Rb<sub>6</sub>HgS<sub>4</sub> [P6<sub>3</sub>mc]; ML-r2SCAN+rVV10; bulk modulus: 21.3 GPa
Y<sub>2</sub>Mn<sub>4</sub>Si<sub>5</sub>C<sub>3</sub> [P4<sub>2</sub>/n]; ML-DFT-PBEsol; bulk modulus: 188 GPa
Ca<sub>3</sub>BeAl<sub>3</sub>Ge<sub>2</sub> [P-43m]; ML-DFT (r2SCAN); bulk modulus: 57 GPa
Pb<sub>2</sub>Y<sub>7</sub>Al<sub>6</sub>CdTe<sub>24</sub> [R3m]; ML-r2SCAN+rVV10; bulk modulus: 29.5 GPa
Rb2ISe [Pnma]; ML-r2SCAN+rVV10; bulk modulus: 14.2 GPa
KNbMo<sub>2</sub>Se<sub>6</sub> [R3m]; ML-DFT (r2SCAN); bulk modulus: 38.7 GPa
Ag<sub>2</sub>HgGeTeSe<sub>3</sub> [P1]; ML-DFT (r2SCAN); bulk modulus: 37.8 GPa
MgBe12C5N2 [R-3m]; ML-r2SCAN+rVV10; bulk modulus: 202 GPa
RbH<sub>6</sub>Si<sub>12</sub>C<sub>12</sub>O<sub>3</sub>I [Cc]; ML-DFT (r2SCAN); bulk modulus: 49.4 GPa
B27-titanium monoboride; ML-DFT (r2SCAN); bulk modulus: 219 GPa
Ba<sub>2</sub>YbAl<sub>2</sub>O<sub>6</sub> [R-3m]; ML-DFT (r2SCAN); bulk modulus: 107 GPa
Ge<sub>12</sub>H<sub>12</sub>CdN<sub>10</sub>O<sub>2</sub> [P2<sub>1</sub>/c]; ML-r2SCAN+rVV10; bulk modulus: 26.2 GPa
Nb<sub>5</sub>Ge<sub>3</sub>C [P6<sub>3</sub>/mcm]; ML-DFT (r2SCAN); bulk modulus: 201 GPa
La<sub>3</sub>NiGa<sub>2</sub> [Pnma]; ML-DFT (r2SCAN); bulk modulus: 47.8 GPa
Li<sub>2</sub>La<sub>3</sub>Ni<sub>3</sub>Hg<sub>6</sub>Ru<sub>18</sub> [Cm]; ML-DFT (r2SCAN); bulk modulus: 123 GPa
InZr<sub>2</sub>Sb<sub>4</sub> [Imm2]; ML-r2SCAN+rVV10; bulk modulus: 82 GPa
ZrMn<sub>2</sub> [R-3m]; ML-DFT (r2SCAN); bulk modulus: 78 GPa
germanium(II) sulfide [Pnma]; ML-DFT (r2SCAN); bulk modulus: 25.1 GPa
Co4SbSe2 [Cmcm]; ML-DFT (r2SCAN); bulk modulus: 70 GPa
Sr<sub>2</sub>ZnPAs [P2<sub>1</sub>/m]; ML-r2SCAN+rVV10; bulk modulus: 45.6 GPa
CaSnSe<sub>2</sub> [R-3m]; ML-DFT (r2SCAN); bulk modulus: 51.7 GPa
Cu2Rb2Te3I2 [P21/c]; ML-r2SCAN+rVV10; bulk modulus: 19.1 GPa
Ca<sub>8</sub>Pd<sub>2</sub>Pt [Cm]; ML-DFT (r2SCAN); bulk modulus: 29.6 GPa
Y<sub>5</sub>Sc<sub>16</sub>N<sub>24</sub> [P-3m1]; ML-DFT (r2SCAN); bulk modulus: 182 GPa